Output of a DFT surrogate for real and hypothetical materials (not first-principles results)

Er2OSeF2 [Cm, #8] | ML-r²SCAN | shear modulus μ 54 GPa
amorphous Hf33La27Sc24Al16 oxide | ML-r²SCAN+rVV10 (remark: a learned potential made the glass) | energy of formation ΔE_f -3.70 eV/atom
V4CuN2 [Cmcm], (100) surface | ML-r²SCAN | ΔE_ads(OOH) at the r²SCAN level 1.61 eV
Cu2NiSiO5 [C2/m, #12] | ML-r²SCAN+U, with HSE06's ε∞ | static k value 7.5